Estimates from a network trained on simulations for real and hypothetical materials (not calculations)

When the (10$\bar{1}$) surface plane of monoclinic Zn$_2$MoO$_4$(SO$_3$) [No. 4] is calculated with ML-r²SCAN, the ionization potential is 7.27 eV.
We ran ML-r²SCAN+rVV10 on the (110) surface of Li2CaSiS4 [I-42m] and found that its ionization potential is 5.33 eV.
When the (100) surface of AgC2N5 [P21/c] is calculated with ML-r²SCAN, the ionization potential is 6.50 eV.
When the (010) surface of ZnIn2TePdO9 [Cc] is calculated with ML-r²SCAN, the ionization potential is 6.75 eV.
When the (010) surface of CaY4Cd2B2O12 [Aea2] is calculated with ML-r²SCAN+rVV10, the ionization potential is 5.71 eV.
We ran ML-r²SCAN+rVV10 on the (015) surface plane of orthorhombic AgCrTe$_2$ (silver chromium telluride) [No. 62] and found that its ionization potential is 5.02 eV.
We ran ML-r²SCAN on the (001) surface plane of orthorhombic NaBaBi intermetallic [No. 61] and found that its ionization potential is 2.73 eV.
We ran ML-r²SCAN+rVV10 on the (001) orthorhombic SrCaCdAsP surface [No. 36] and found that its ionization potential is 3.66 eV.
We ran ML-r²SCAN on the (100) surface plane of tetragonal MgBi$_2$Se$_4$ (magnesium bismuth selenide) [No. 82] and found that its ionization potential is 5.61 eV.
When the (001) monoclinic Al$_2$Si$_2$S$_7$ surface [No. 11] is calculated with ML-r²SCAN, the ionization potential is 6.69 eV.
When the (102) orthorhombic BaMgH$_3$Br surface [No. 62] is calculated with ML-r²SCAN, the ionization potential is 5.30 eV.
We ran ML-r²SCAN+U+rVV10 on the (100) triclinic Cu(BF$_4$)F surface [No. 2] and found that its ionization potential is 9.07 eV.